Formula & Symmetry & Case & Method & Remark & Result \\
\hline
AlSb/GaAs$_{0.6875}$Sb$_{0.3125}$ heterojunction, coherently strained to (001)-oriented InP & - & - & ML-HSE06 with spin–orbit coupling & this method failed a lab check & electron barrier from AlSb into GaAs$_{0.6875}$Sb$_{0.3125}$ -0.51 eV \\
In$_{0.1875}$Ga$_{0.8125}$As$_{0.1875}$Sb$_{0.8125}$/Al$_{0.125}$Ga$_{0.875}$As heterojunction, coherently strained to (001)-oriented GaSb & - & - & ML-HSE06 with spin–orbit coupling & this method failed a lab check & electron barrier from In$_{0.1875}$Ga$_{0.8125}$As$_{0.1875}$Sb$_{0.8125}$ into Al$_{0.125}$Ga$_{0.875}$As -0.32 eV \\
La$_3$ZnGa$_2$ & P4/mmm & - & ML-DFT-r2SCAN & - & shear modulus 27.4 GPa \\
Pm$_2$Ni$_3$FeGe$_4$ & P-4m2 & neutral Fe vacancy, in the iron-rich limit & ML-DFT-r2SCAN & - & formation enthalpy 0.49 eV \\
La$_3$Pd$_{10}$Rh$_2$ & R-3m & - & ML-r2SCAN, quasi-harmonic to first order & - & α$_V$/3 at 300 K (r2SCAN) 11.6 10⁻⁶/K \\
PtGe(101) [Pnma]/Al$_2$O$_3$(01-12) [R-3c] contact & - & - & ML-r2SCAN+rVV10 with HSE06 band edges & this method failed a lab check & Φ$_{Bn}$ 4.28 eV \\
Ca$_3$In$_2$ & P4$_2$/mnm & - & ML-DFT-r2SCAN & - & bulk elastic modulus 32.1 GPa \\
Lu$_4$Fe$_3$BiO$_{12}$ & Cmmm & - & ML-DFT-HSE06 & - & optical permittivity ε$_{opt}$ 5.05 \\
Hf$_{15}$Ta$_2$NiAg$_9$ & C2/m & neutral Ag vacancy, in the silver-rich limit & ML-DFT-r2SCAN & - & formation enthalpy 1.34 eV \\
Li$_2$AgSiO$_4$ & P4$_2$/m & Si and Li on each other's sites, charge: 0 & ML-DFT-r2SCAN & - & E$_f$ (close antisite pair) 3.73 eV \\
Sr$_2$AlNbO$_6$ (strontium aluminum niobate) & Fm-3m & - & ML-PBE0 & without LO-TO splitting & ω$_{max}$(Γ) 867 cm⁻¹ \\
Li$_2$Ce$_3$ThTl$_2$S$_8$ & P-1 & - & ML-r2SCAN+rVV10 & - & predicted band gap 0.66 eV \\
Au2H8B2F6LiNO & Cmcm & - & ML-r2SCAN and r2SCAN+rVV10 & - & total (electronic + ionic) dielectric constant 5.63 \\
LaPtCuSi$_2$ & I-4m2 & - & ML-DFT-r2SCAN & - & enthalpy of formation -0.88 eV per atom \\
Au3La on amorphous HfO2 & - & - & ML-DFT-r2SCAN & a learned potential made the glass; this method failed a lab check & effective work function 3.61 eV \\
La2YPt2 & P4/mbm & Y and Pt on each other's sites, charge: 0 & ML-DFT-r2SCAN & - & E$_f$ (close antisite pair) 2.33 eV \\
a-Al$_2$O$_3$/Ca$_3$Pd interface & - & - & ML-DFT-r2SCAN & a learned potential made the glass & work per unit area to separate the interface without relaxation 2.45 J m⁻² \\
SrAu$_2$F$_8$ & P4/mcc & - & ML-DFT-r2SCAN & - & CBM effective mass 2.54 m0 \\
BTm2N3 & Cmc21 & neutral N vacancy, N-rich & ML-DFT-PBEsol & - & formation enthalpy 3.49 eV \\
AgZnGaSe$_3$ & Cm & Sb interstitial & an ML model of the study of a defect (r2SCAN+rVV10, against HSE06's band edges) & further charges may be stable & defect formation energy E$_f$ (E$_F$ at midgap, most favorable chemical potentials) 2.48 eV \\
AlAsO$_4$ (aluminum arsenate) & C222$_1$ & - & ML-r2SCANh & without LO-TO splitting & ω$_{max}$(Γ) 1048 cm⁻¹ \\
a-SiO$_2$/(P,Cs)O$_x$/a-HfO$_2$ (interlayer with P:Cs = 50:50 and 3.6×10¹⁴ cations cm⁻²) & - & - & ML-DFT-r2SCAN & a learned potential made the glass; this method failed a lab check; the HfO2 is largely crystalline & ΔVt -1.277 V \\
Ca$_2$ScIrO$_6$ & Cm & neutral O vacancy, in the oxygen-rich limit & ML-DFT-r2SCAN & - & formation enthalpy 3.37 eV \\
In$_{0.0625}$Ga$_{0.9375}$As$_{0.0625}$Sb$_{0.9375}$/GaSb heterojunction, coherently strained to (001)-oriented InAs$_{0.9375}$Sb$_{0.0625}$ & - & - & ML-HSE06 with spin–orbit coupling & this method failed a lab check & hole barrier from In$_{0.0625}$Ga$_{0.9375}$As$_{0.0625}$Sb$_{0.9375}$ into GaSb -0.01 eV \\
bilayer LaPS$_4$ & - & - & ML-r2SCAN+rVV10 & this method failed a lab check & reversible work of separation per unit interface area 0.241 J m⁻² \\
CaLa$_2$Mg$_5$ & I4/mmm & - & ML-DFT-r2SCAN & - & intraband plasma frequency 3.01 eV \\
ZnO/Al$_{0.625}$Ga$_{0.375}$N heterojunction, coherently strained to (0001)-oriented Al$_{0.5}$Ga$_{0.5}$N & - & - & ML-HSE06 with spin–orbit coupling & this method failed a lab check & hole barrier from ZnO into Al$_{0.625}$Ga$_{0.375}$N 0.59 eV \\
LaTa$_3$P$_{16}$Se$_3$N$_9$ & C2/m & (001) face & ML-DFT-r2SCAN & - & γ$_{surf}$ 0.13 J m⁻² \\
BaPd(010) [Cmcm]/GaN(110) [F-43m] contact & - & - & ML-r2SCAN+rVV10 with HSE06 band edges & this method failed a lab check & Φ$_{Bn}$ 0.82 eV \\
Rb$_2$USCl$_5$ & I4mm & - & ML-DFT-HSE06 & - & optical permittivity ε$_{opt}$ 3.01 \\
Mg$_2$GeSiN$_4$ & Pmn2$_1$ & - & ML-DFT-r2SCAN & without LO-TO splitting & ω$_{max}$(Γ) 870 cm⁻¹ \\
ZrB$_2$(0001) [P6/mmm] on Si(110) [Fd-3m], fit 2 & - & - & ML-r2SCAN+rVV10 & this method failed a lab check & work of separation (WoS) 4.26 J m⁻² \\